Estimates, from a fitted model

For each compound: ML-estimated band gap [electron volts]; ML-estimated enthalpy of formation ΔH_f [eV/atom]; ML-estimated electronic permittivity; ML-estimated highest phonon frequency [cm⁻¹]; ML-estimated Debye temperature Θ_D [kelvins]
lithium indium arsenide Li3InAs2 is 1.1, -0.69, 8.9, 350, 350
NiTl2O4 is 1.6, -0.94, 6.6, 604, 260
barium yttrium silver selenide Ba2YAg5Se6 is 1.5, -1.14, 7.1, 205, 190
H4Os2N is 2.5, 0.01, 6.8, 2101, 370
Li0.07Na0.93AsSe2 is 1.7, -0.61, 7.1, 295, 190
indium gallium phosphide In0.57Ga0.43P is 1.9, -0.42, 9.2, 365, 350
lithium sodium tantalum oxide Li0.3Na0.7TaO3 is 4.1, -2.87, 4.36, 945, 490
InSb0.5P0.5 is 0.58, -0.23, 12.3, 313, 240
barium dysprosium tantalum telluride Ba2DyTaTe6 is 0.38, -1.33, 10.3, 203, 160
Al2GeSe4 is 2.2, -0.83, 6.8, 412, 230
Pd(BrO3)2 (No. 61) is 1.8, -0.11, 4.16, 888, 210
Ba4InCs0.1Ag0.9Se6 is 2.3, -1.71, 5.6, 212, 190
KSbP1.52Mn0.48S6 is 2.3, -0.65, 5.5, 544, 210
iron copper bismuth telluride FeCuBi4Te8 is 0.10, -0.19, 23.3, 174, 150
zinc yttrium indium selenide Zn2YInSe5 is 2.0, -1.12, 6.7, 266, 230
Cl6Cs2LaLi is 7.4, -2.51, 2.78, 269, 190
BFeSe is 0.79, -0.30, 12.0, 755, 390
In2CdS5Pb is 1.8, -0.68, 8.0, 317, 220
cesium terbium silver telluride Cs2TbAg3Te4 is 1.5, -0.94, 6.6, 172, 140
V2SeO4 is 1.1, -2.04, 5.4, 855, 370
PBi(SeO4)2 is 3.8, -1.45, 3.95, 1052, 290
Cr0.05Re0.95O2 (P42/mnm) is 0.58, -1.57, 10.6, 789, 510
Cs2DyMo2H5O11 is 3.8, -1.95, 2.98, 2295, 230
P0.94As0.06 is 0.47, -0.03, 10.0, 512, 310
Ag3SBr0.58I0.42 is 1.0, -0.23, 6.3, 289, 140
Hf2ZnCdP2O11 is 5.3, -2.85, 3.26, 1131, 420
K0.9Li0.1B5PbO9 is 3.3, -2.45, 2.94, 1505, 390
LaMnS2Br is 2.5, -1.86, 5.9, 327, 230
cesium potassium telluride CsKTe is 3.1, -1.25, 3.61, 108, 120
Gd2FeSO6 is 2.5, -2.66, 3.89, 951, 370
Ca0.6Sr2.4Sc2Si3O12 is 6.0, -3.55, 3.21, 986, 600
AgBi(HfTe3)2 is 0.31, -0.61, 15.2, 174, 160